Rough figures, taken from calculations and perturbed at random.

The predicted VBO (Mo₀.₇₅W₀.₂₅S₂ relative to GaTe) for a vertical GaTe/MoₓW₁₋ₓS₂ (x = 0.75) heterostructure of monolayers (remark: this method failed a lab check: barrier for holes), using approximate r2SCAN+rVV10 with HSE06 band edges, is -0.5 eV.
With approximate r2SCAN+rVV10 with HSE06 band edges, the VBO (SnS relative to CaI₂) for a vertical CaI₂/SnS heterostructure of monolayers (remark: this method failed a lab check: barrier for holes) is about 2.05 eV.
Within approximate r2SCAN+rVV10 with HSE06 band edges, the VBO (WSi₂N₄ relative to PbBi₂Te₄) for a vertical PbBi₂Te₄/WSi₂N₄ heterostructure of monolayers (remark: this method failed a lab check: barrier for holes) comes to -0.15 eV.
Within the approximate r2SCAN+rVV10 with HSE06 band edges approximation, the VBO (SnSe₂ relative to CF) for a vertical CF/SnSe₂ heterostructure of monolayers (remark: this method failed a lab check: barrier for holes) takes the value 2.1 eV.
With the approximate r2SCAN+rVV10 with HSE06 band edges functional, the VBO (MgAl₂Se₄ relative to WTeSe) for a vertical WTeSe/MgAl₂Se₄ heterostructure of monolayers (remark: this method failed a lab check: barrier for holes) works out to about -0.19 eV.
With approximate r2SCAN+rVV10 with HSE06 band edges, the VBO (PtSe₂ relative to Bi₂Se₃) for Bi2Se3 on PtSe2 (remark: this method failed a lab check: barrier for holes) is about 0.1 eV.
In approximate r2SCAN+rVV10 with HSE06 band edges, the VBO (In₂Se₃-tet relative to CH) associated with CH on In2Se3-tet (remark: this method failed a lab check: barrier for holes) is about -0.18 eV.
Approximate r2SCAN+rVV10 with HSE06 band edges | a vertical MoₓW₁₋ₓSe₂ (x = 0.75)/WTeS heterostructure of monolayers (remark: this method failed a lab check: barrier for holes) | VBO (WTeS relative to Mo₀.₇₅W₀.₂₅Se₂) | about -0.77 eV
